1. NbNi3 on diamond(110): ML-r²SCAN with HSE06 band edges (remark: this method failed a lab check) n-type Schottky barrier 4.38 eV